# Learned estimates of DFT results (not calculations)

ML-r²SCAN+rVV10 run on V2Se2O7F2 bilayer (remark: this method failed a lab check) finished: interfacial work of separation = 0.643 J/m^2
ML-r²SCAN+D4 run on Bi2OTe2 (space group C2/m), (100) facet finished: valence band maximum below the vacuum level = 5.03 eV
ML-vdW-DF3-opt2 run on SrCrSnAs2 (space group Pbcm) finished: formation energy per atom = -0.46 eV atom⁻¹
an ML model of a dielectric-dependent hybrid + SOC run on Ba0.5Sr0.5Sn0.25Ge0.75O3/KTa0.25Nb0.75O3 heterojunction (substrate: PbSnO3(001)) (remark: this method failed a lab check) finished: band offset CBM(KTa0.25Nb0.75O3) − CBM(Ba0.5Sr0.5Sn0.25Ge0.75O3) = 0.92 eV
ML-DFT (r2SCAN) run on W with Ba in solid solution (600 K) finished: Gibbs free energy of grain boundary segregation = -3.08 eV
an ML model of the bands' velocities (r²SCAN, with PBEsol's spin-orbit correction) run on ScZr2Au (space group P4mm) finished: plasma energy ħω_p (r2SCAN) = 3.33 eV
ML-r²SCAN+rVV10 on a learned potential's paths run on Na5Nd3Bi2O10 (space group P-1), Nd migration by the interstitial mechanism, charge: 2, path: the easiest finished: migration energy = 1.18 eV
ML-r²SCAN+rVV10 with HSE06 band edges run on NbPd3 (112) contact on orthorhombic BaTiO3 (100) (remark: this method failed a lab check) finished: φBn = 0.31 eV
ML-hybrid DFT (HSE06) run on Ga3P3N8 (space group P4_332) finished: formation energy per atom = -0.34 eV atom⁻¹
ML-r²SCAN+rVV10 run on Si0.88Al0.12O0.248N1.128 glass (remark: a learned potential made the glass) finished: Young's modulus = 229 GPa
ML-r²SCAN with HSE06 band edges run on NbN contact to Ge (111) (remark: this method failed a lab check) finished: φBn = 0.68 eV
ML-r²SCAN+rVV10 run on KBr (100) on HfO2 (010) (Pbca) (remark: this method failed a lab check) finished: separation work = 0.61 J/m^2
ML-r²SCAN+rVV10 run on 97.4ZrO2·2.6Al2O3 glass (remark: a learned potential made the glass) finished: Young's modulus = 141 GPa
ML-vdW-DF-cx run on AgCuZrS3 (space group Pnma) finished: predicted band gap = 0.48 eV
ML-DFT (r2SCAN) run on Ba4SrSn11O16 (space group Pm) finished: predicted band gap = 1.80 eV
ML-DFT (r2SCAN) run on La2PtGe2 (space group P4_2mc) finished: K0 = 83 GPa
ML-r²SCAN with hybrid band edges run on a-Pr0.9Ti0.1O1.55/GaN (remark: a learned potential made the glass; this method failed a lab check; 4f levels left out) finished: band offset CBM(Pr0.9Ti0.1O1.55) − CBM(GaN) = 1.61 eV
ML-r²SCAN+rVV10 run on Fm-3m Th(100) on P4/mmm BaNb7O9(001) (remark: this method failed a lab check) finished: separation work = 2.03 J/m^2
ML-r²SCAN+rVV10 run on amorphous Hf73Sc27 oxynitride with 50% N (remark: a learned potential made the glass) finished: ρ = 8.56 g/cm³
ML-r²SCAN+rVV10 run on ordered Al0.25Ga0.75Sb (space group P-43m) (remark: without LO-TO splitting) finished: highest Γ-point phonon frequency = 323 cm^-1
ML-PBEsol+U run on La2YMg4CuO10 (space group R3m) finished: ε(0) = 25.7
ML-hybrid DFT (HSE06) run on Li2BeSiO4 (space group I-4), (112) surface, from the bulk band edges finished: valence band maximum below the vacuum level = 8.42 eV
ML-r²SCAN+rVV10 run on Sc4As3Ge (space group Pm), (10-2) facet finished: surface energy γ = 1.15 J/m^2
ML-r²SCAN+rVV10 run on P-3m1 Ge2As2Te5(0001) on R-3 CrCl3(0001) (remark: this method failed a lab check) finished: separation work = 0.23 J/m^2